All values below are estimates from a machine-learned model of what the named method would give, not calculations or measurements. Some random noise has been added.

Result for Y (0001) bonded to YF3 (010) (β-YF3 type) with 8.1e14 N atoms per square centimetre in between (remark: this method failed a lab check: a work of adhesion's change between two substrates), ML-estimated r²SCAN+rVV10 level, relaxed separation energy per unit area: 1.63 J m⁻².
For the pair binding energy for neutral pair from neutral constituents (> 0 is attractive) of the (La_Ge + Te_Ge) complex in diamond-cubic germanium, ML-estimated HSE06 hybrid DFT yields about 2.3 eV.
Using ML-estimated HSE06 hybrid DFT, we find that the E_bind (neutral pair from neutral constituents, positive means attraction) for Y on Ge's site next to interstitial W in zinc-blende SiGe (F-43m, an ordered alloy) is 2.0 eV.
For one As atom in place of a host Si atom at the interface that Si (110) forms with ScGe (remark: an idealized interface), the segregation energy (best interface site versus semiconductor bulk, negative values favour pile-up) at the ML-estimated r2SCAN meta-GGA level of theory is -1.00 eV.
In ML-estimated r2SCAN meta-GGA, the segregation energy (dopant energy at the best interface site minus that inside the semiconductor) associated with a substitutional Bi atom at an interface site in the TaC/Si (100) stack (remark: an idealized interface) is -0.8 eV.
Density functional theory with ML-estimated HSE06 hybrid DFT puts the pairing energy (energy cost of separating the pair) for neutral pair from neutral constituents for Sr on Al's site next to interstitial C in zinc-blende AlAs (F-43m) at 1.7 eV.
Q: What is the ML-estimated r²SCAN+rVV10 relaxed film-substrate work of separation for the Ni (001)/SiC (110) (zinc blende structure) interface after the addition of 1.2e15 O atoms per square centimetre (remark: this method failed its lab check)? A: 2.5 J m⁻².
With the ML-estimated HSE06 hybrid DFT functional, the sequential binding energy (energy with which the preformed neutral cluster holds one further neutral interstitial) for the defect in silicon-I made by adding interstitial vanadium to a complex of one vacancy and three P on adjoining lattice sites works out to 3.2 eV.
